Output of a DFT surrogate for real and hypothetical materials (not calculations).

Tc2O7 (space group P212121), (001) surface / ML-r2SCAN / ionization potential: 8.90 eV
Pt$_3$Sn contact to H-terminated diamond(111) / ML-r2SCAN / interface energy E$_{int}$: 0.19 J m-2
HfB2 on InGaP2(110) / ML-r2SCAN / interface energy E$_{int}$: 1.61 J m-2
HfGa$_3$ contact to ZnO(10$\bar{1}$0) / ML-r2SCAN with HSE06 band edges (remark: this method failed a lab check) / n-type barrier height: -0.40 eV
AlGaN (18.75% Al)/In$_{0.1875}$Al$_{0.1875}$Ga$_{0.625}$N heterostructure, (0001) orientation, at the in-plane lattice constant of Al$_{0.4375}$Ga$_{0.5625}$N / ML-HSE06 + spin-orbit coupling (remark: this method failed a lab check) / conduction band offset ΔE$_c$ (positive if lower in the first layer): -0.55 eV
LiCa$_2$AgI$_6$ (space group Pmm2, orthorhombic) / ML-r2SCAN+rVV10 / conduction-band effective mass: 0.65 m0
Sr$_{0.5}$Pb$_{0.5}$TiO$_3$/CaZr$_{0.75}$Sn$_{0.25}$O$_3$ heterostructure, (001) orientation, at the in-plane lattice constant of CaZr$_{0.75}$Ti$_{0.25}$O$_3$ / an ML model of a dielectric-dependent hybrid + spin-orbit coupling (remark: this method failed a lab check) / valence band offset ΔE$_v$ (positive if lower in the second layer): 1.61 eV
VPd3 on CdS(000-1) / ML-r2SCAN / interface energy E$_{int}$: 0.57 J m-2